Calculated results with some random noise added

Calculations on a complex of oxygen-site chlorine and zirconium-site lanthanum in monoclinic zirconium oxide with approximate DFT-HSE06 yield an E_CBM - E(+4/+2) of 4.42 eV.
With approximate DFT-HSE06, we obtain for Nb on Sn's site next to a vacancy of O in rutile SnO2 in P42/mnm (remark: at or just beyond a band edge in HSE06) a donor ionization energy (+1/0) of -0.47 eV.
With approximate DFT-HSE06, we obtain for a silicon-on-hafnium antisite in hafnium(IV) silicate (HfSiO4) in I41/amd (remark: the host may rearrange around Si_Hf(+2)) an E_CBM - E(+2/+1) of 6.62 eV.
With approximate DFT-HSE06, we obtain for silicon-site boron in β-carborundum an E_CBM - E(0/−1) of 1.97 eV.
With approximate DFT-HSE06, we obtain for a complex of gallium-site magnesium and a gallium monovacancy in zinc-blende gallium monoarsenide (remark: Mg_Ga–v_Ga can rearrange into a lower defect) an E_CBM - E(−2/−3) of 0.12 eV.
With approximate DFT-HSE06, we obtain for S on P's site next to a vacancy of P in zinc-blende GaP in F-43m (remark: S_P–v_P(-1) can rearrange into a lower defect; the host may rearrange around S_P–v_P(-1); S_P–v_P(-2) can rearrange into a lower defect; S_P–v_P can rearrange into a lower defect) an E_CBM - E(−1/−2) of 0.19 eV.
With approximate DFT-HSE06, we obtain for S on O's site next to interstitial F in α-quartz SiO2 in P3221 a donor ionization energy (+1/0) of 5.67 eV.
Calculations on Mg on Hf's site next to Ti on Hf's site in monoclinic HfO2 in P21/c with approximate DFT-HSE06 (remark: Mg_Hf–Ti_Hf(-4) may not be converged) yield an E_CBM - E(−3/−4) of -0.25 eV.